Machine-learning estimates, not calculations

| Crystal | Space group | Case | Functional | Remark | Result |
|---|---|---|---|---|---|
| 4H-silicon carbide | P63mc | Al-for-Si substitution adjacent to a Te-for-Si substitution | ML-predicted DFT-HSE06 | - | E_bind (energy released on pairing) for Al_Si[-1] + Te_Si[+2] → (Al_Si–Te_Si)[+1] 0.89 eV |
| 2H-WS2 | P63/mmc | Y on W's site next to interstitial vanadium (V, which isn't a vacancy) | estimated DFT-HSE06 | - | E_bind (energy released on pairing) for EF at midgap 2.12 eV |
| monoclinic hafnium oxide | P21/c | Na-for-Hf substitution adjacent to a Hf vacancy | ML-DFT-HSE06 | shallow levels aren't counted | (-5/-7) defect level above the top of the valence band 2.91 eV |
| monoclinic zirconia | - | Sc-for-Zr substitution adjacent to an interstitial Ni atom | estimated DFT-HSE06 | - | E_bind (energy released on pairing) for neutral pair from neutral constituents 3.17 eV |
| HfSiO4 | I41/amd | Fe on Si's site next to interstitial Fe | surrogate DFT-HSE06 | - | E_bind (energy released on pairing) for Fe_Si[0] + Fe_i[+2] → (Fe_Si–Fe_i)[+2] 1.92 eV |
| cubic boron arsenide | - | O-for-As substitution adjacent to an interstitial F atom | estimated DFT-HSE06 | - | E_bind (energy released on pairing) for EF at the VBM 1.31 eV |
| zinc selenide (ZnSe) | - | interstitial Pt diffusion, q=+1 | surrogate DFT-HSE06 | - | migration barrier 0.39 eV |
| hexagonal La2O3 | P-3m1 | Re on La's site next to interstitial Li | ML-DFT-HSE06 | shallow levels aren't counted | (+2/+1) defect level above the top of the valence band 3.66 eV |